Machine-learning estimates, not calculations

## film of orthorhombic ZrSi(001) on hexagonal Pt₂Ge(101̄1)
ML-predicted r²SCAN+rVV10 results
interfacial work of separation: 3.82 J/m2

## film of tetragonal InGaAs₂(100) [zincblende (110)] on orthorhombic SrSnO₃(001)
ML-predicted r²SCAN+rVV10 results
interfacial work of separation: 1.39 J/m2

## film of rhombohedral CuGaO₂(011̄2) on tetragonal CuInSe₂(110)
ML-predicted r²SCAN+rVV10 results
interfacial work of separation: 0.48 J/m2

## film of fcc Co(100) on tetragonal BaZrN₂(001)
ML-predicted r²SCAN+rVV10 results
remark: this method failed a lab check: work of separation
interfacial work of separation: 0.85 J/m2

## film of cubic Ir(100) on orthorhombic Pd₂B(101)
ML-predicted r²SCAN+rVV10 results
interfacial work of separation: 4.59 J/m2

## film of fcc Pt(100) on monoclinic Bi₂O₃(010)
ML-predicted r²SCAN+rVV10 results
remark: this method failed a lab check: work of separation
interfacial work of separation: 1.1 J/m2

## I41md NbAs(001) on P6/mmm YB2(10-11)
ML-predicted r²SCAN+rVV10 results
interfacial work of separation: 3.27 J/m2

## Os(0001) on Sn-ended SrSnO3(010) (orthorhombic perovskite structure)
ML-predicted r²SCAN+rVV10 results
remark: this method failed a lab check: a work of adhesion's change between two substrates
interfacial work of separation: 2.35 J/m2

## film of tetragonal BaNb₄O₆(001) on cubic RhSi(100)
ML-predicted r²SCAN+rVV10 results
interfacial work of separation: 1.35 J/m2

## Y(0001)/GeO₂(100) (rutile structure)
ML-predicted r²SCAN+rVV10 results
remark: this method failed a lab check: a work of adhesion's change between two substrates
interfacial work of separation: 4.52 J/m2

## film of hexagonal Dy(101̄1) on tetragonal TiSb₂(110)
ML-predicted r²SCAN+rVV10 results
interfacial work of separation: 2.52 J/m2

## film of perovskite GdScO₃(100) on tetragonal ZnGeP₂(110)
ML-predicted r²SCAN+rVV10 results
interfacial work of separation: 1.28 J/m2

## Ce(001)/Pd₂Si(0001) (Fe2P type)
ML-predicted r²SCAN+rVV10 results
remark: this method has passed no lab check, and failed one on pairs that react
interfacial work of separation: 3.25 J/m2

## P4/nmm ThOSe(001) on Pnnm FeAs2(101)
ML-predicted r²SCAN+rVV10 results
interfacial work of separation: 1.13 J/m2

## film of tetragonal CuAu(110) on hexagonal YB₂(101̄1)
ML-predicted r²SCAN+rVV10 results
interfacial work of separation: 2.77 J/m2

## Pm-3m VTc(111) on P-1 HfZrO4(001) [baddeleyite (001)]
ML-predicted r²SCAN+rVV10 results
remark: this method failed a lab check: work of separation
interfacial work of separation: 2.57 J/m2

## Pd(111)/MoSi-terminated Mo₃Si(001) (A15 type)
ML-predicted r²SCAN+rVV10 results
remark: this method has passed no lab check, and failed one on pairs that react
interfacial work of separation: 4.56 J/m2

## P-3m1 MgBe2N2(0001) on P21/m PbTi3O7(001)
ML-predicted r²SCAN+rVV10 results
interfacial work of separation: 1.1 J/m2

## film of cubic ScSe(100) on cubic LuMg(100)
ML-predicted r²SCAN+rVV10 results
interfacial work of separation: 1.95 J/m2

## R-3c Ni3C(10-14) on Pbcn W2C(010)
ML-predicted r²SCAN+rVV10 results
interfacial work of separation: 5.25 J/m2

## P63/mmc La(0001) on P4bm Ba2TiSi2O8(100)
ML-predicted r²SCAN+rVV10 results
remark: this method failed a lab check: work of separation
interfacial work of separation: 1.33 J/m2

## film of hexagonal Pt₂Ge(101̄1) on cubic LaPb₃(110)
ML-predicted r²SCAN+rVV10 results
interfacial work of separation: 2.54 J/m2

## film of hexagonal TiSe(101̄0) on cubic Li₃Sb(110)
ML-predicted r²SCAN+rVV10 results
remark: this method failed a lab check: work of separation
interfacial work of separation: 1.08 J/m2

## I-43d Y2C3(100) on Pm-3m HfIr3(100)
ML-predicted r²SCAN+rVV10 results
interfacial work of separation: 3.92 J/m2

## film of tetragonal Pt₃Ge(101) on hexagonal Be(101̄1)
ML-predicted r²SCAN+rVV10 results
interfacial work of separation: 3.88 J/m2

## film of body-centered tetragonal In(101) on β′-TaRu(110)
ML-predicted r²SCAN+rVV10 results
interfacial work of separation: 2.94 J/m2

## film of orthorhombic CaAg(010) on cubic Ir(100)
ML-predicted r²SCAN+rVV10 results
interfacial work of separation: 3.2 J/m2

## film of cubic MgAu(110) on cubic ScF₃(110)
ML-predicted r²SCAN+rVV10 results
remark: this method failed a lab check: work of separation
interfacial work of separation: 0.71 J/m2

## film of trigonal AgScSe₂(0001) on hexagonal ZnO(0001)A
ML-predicted r²SCAN+rVV10 results
interfacial work of separation: 1.35 J/m2

## film of cubic SrN₂O₆(100) on perovskite GdGaO₃(100)
ML-predicted r²SCAN+rVV10 results
interfacial work of separation: 0.98 J/m2

## film of rhombohedral Bi(0001) on hexagonal NbN(101̄1)
ML-predicted r²SCAN+rVV10 results
interfacial work of separation: 1.53 J/m2

## film of 413 MAX phase AlTi₄N₃(0001) on hexagonal MgTe(101̄0)
ML-predicted r²SCAN+rVV10 results
remark: this method failed a lab check: work of separation
interfacial work of separation: 1.76 J/m2